Surrogate-model predictions for known or invented materials.

| Formula | Space group | Case | Method | Remark | Result |
|---|---|---|---|---|---|
| rhombohedral TlPt2O3 (0001) surface | R-3m | - | ML-r2SCAN+rVV10 | - | VBM depth below vacuum 4.2 eV |
| Ni(111) on KBr(110) (rock salt structure) | - | - | ML-r2SCAN+rVV10 | this method failed a lab check | interfacial work of separation 0.6 J/m² |
| orthorhombic CdBe4Te4S | Imm2 | P-for-S substitution | ML-r2SCAN+rVV10 with HSE06 band edges | further charges may be stable | (0/-) defect level above the top of the valence band 0.4 eV |
| triclinic BaSrCa2Cr4O16 | P-1 | - | ML-r2SCAN | - | CBM effective mass 13 m_0 |
| Se impurity in Co at T = 550 K | - | - | ML-r2SCAN | - | grain boundary segregation free energy -0.8 eV |
| interface of InGaAs (50% In) with In0.0625Al0.8125Ga0.125As0.625Sb0.375, pseudomorphic on In0.25Al0.75As(001) | - | - | ML-HSE06 with spin–orbit coupling | this method failed a lab check | valence band discontinuity ΔE_v (positive if higher in In0.5Ga0.5As) 0.0 eV |
| rhombohedral trizinc dinitride (10-11) surface | R-3c | from the bulk band edges | ML-r2SCAN | - | VBM depth below vacuum 4.6 eV |
| amorphous Ti0.25P0.28Te0.47 | - | - | ML-r2SCAN | a learned potential made the glass | density ρ 4.8 g/cc |
| interface of InAsP (93.75% P) with AlAsSb (18.75% Sb), pseudomorphic on Al0.3125Ga0.6875Sb(110) | - | - | ML-HSE06 with spin–orbit coupling | this method failed a lab check | conduction band discontinuity ΔE_c (positive if higher in AlAs0.8125Sb0.1875) 0.6 eV |
| rhombohedral GaTa3N6 | R-3 | - | ML-r2SCAN | without LO-TO splitting | highest optical phonon frequency at Γ 827 cm^-1 |
| hexagonal MnTa4N8 | P63/mmc | - | ML-r2SCAN | without LO-TO splitting | highest optical phonon frequency at Γ 794 cm^-1 |
| monoclinic Rb3SnS3 | C2/m | - | ML-r2SCAN+rVV10 | - | bulk modulus K 21 GPa |